Properties predicted by machine learning for materials that may not exist (not calculations)

CaZnSeS (P3m1) / ML-r2SCAN+rVV10 and r2SCAN / effective g33 along the optimum direction: 165 mV m/N
IrTeZn₅ (P4/mmm) / ML-r2SCAN / ε2^inter(1 eV): 13